ML-r²SCAN+rVV10 predicts that orthorhombic Al$_{2}$MoO$_{4}$(SeO$_{3}$)$_{2}$ in Pnma has a bulk modulus K of 62 GPa.